Estimates, from a fitted model

# ML-estimated fundamental band gap [eV]; ML-estimated bulk modulus [GPa]; ML-estimated thermal conductivity [W/(m K)]; ML-estimated highest optical phonon frequency [cm⁻¹]; ML-estimated enthalpy of formation from the elements [eV/atom]
P2O12S2F21 4.81, 9, 1.00, 1500, -1.45
KSmTe2 2.19, 29, 1.81, 150, -1.60
SmBN2 3.18, 150, 4.93, 1500, -1.47
ClMn2P3 0.92, 63, 5.8, 460, -0.62
Tl6OBr4 2.21, 18, 0.341, 290, -0.81
Os0.98Ru0.02O2 0.70, 290, 40.1, 730, -1.02
Cu3As0.81Sb0.19S4 1.22, 79, 2.71, 360, -0.24
HfS2.98Se0.02 2.12, 47, 4.38, 520, -1.51
PtSeS 0.85, 50, 15.4, 330, -0.38
cubic Ga0.97In0.03As0.059Sb0.941 [No. 216] 0.64, 56, 10.5, 240, -0.21
Bi0.7Sb1.3Se3 0.91, 35, 0.64, 210, -0.26
Rb2ZnS0.4O1.6 3.40, 35, 1.17, 630, -1.54
CsNb0.98P0.02CrO6 2.16, 33, 1.45, 1000, -2.28
Ag3AlS3 2.11, 47, 0.326, 450, -0.55
Li2.27As0.6Se0.73 1.95, 34, 2.60, 390, -1.09
BaCu0.65P2In1.35 0.95, 54, 2.36, 290, -0.71
La0.92Y0.08GaO3 4.62, 170, 4.30, 700, -3.10
K3SbPdSe2S2 1.54, 23, 0.96, 340, -0.93
Li4Pr4Hf2PS15 2.26, 54, 0.96, 490, -1.80
RbP3Ge2 1.38, 34, 4.89, 420, -0.30
Tl2Ni0.8Hg3Se3.2 0.81, 31, 0.378, 230, -0.24
Se0.25Ge0.75Te 0.76, 22, 1.05, 240, -0.17
SSi0.04Sn0.96 1.20, 34, 1.15, 350, -0.52
Rb6Fe(TeS5)2 1.69, 18, 0.70, 420, -0.91
La0.89Y0.11H3 2.02, 68, 3.47, 1600, -0.61
Cd0.99Zn0.01O 2.44, 150, 6.6, 310, -1.33
SrPd(BrO3)4 2.23, 24, 1.55, 880, -0.46
Cd3(SI)2 [Imma] 2.55, 31, 0.77, 300, -0.71
CsCd4In5S12 2.40, 45, 1.35, 360, -0.83
RbSbSe6 1.60, 15, 0.57, 270, -0.41
Sr6Fe5O12 1.79, 110, 4.42, 600, -2.42
Cs2SI6 1.59, 12, 0.52, 250, -0.74